amorphous 45.3ZnO-38.4SiO₂-16.3Bi₂O₃ (mol%) | ML-r2SCAN+rVV10 (remark: a learned potential made the glass) | ρ: 5.69 g/cc
amorphous Al oxynitride with 74% N | ML-r2SCAN+rVV10 (remark: a learned potential made the glass) | ρ: 3.08 g/cc
amorphous Hf₀.₅₄Al₀.₂₉Y₀.₁₇O₀.₇₀₈N₀.₇₀₈ | ML-r2SCAN+rVV10 (remark: a learned potential made the glass) | ρ: 7.50 g/cc
amorphous Zr36Ti34Si30 oxide | ML-r2SCAN+rVV10 (remark: a learned potential made the glass) | ρ: 3.93 g/cc
amorphous Ga₂₀Te₇₆Se₄ | ML-r2SCAN+rVV10 (remark: a learned potential made the glass) | ρ: 5.47 g/cc
amorphous Co₇₁Ca₁₂P₁₇ | ML-r²SCAN (remark: a learned potential made the glass) | ρ: 6.56 g/cc
amorphous Nb41Pt35P24 oxide | ML-r2SCAN+rVV10 (remark: a learned potential made the glass) | ρ: 4.87 g/cc
amorphous 63.9Al₂O₃-19.7GeO₂-9.8MgO-6.6HfO₂ (mol%) | ML-r2SCAN+rVV10 (remark: a learned potential made the glass) | ρ: 3.76 g/cc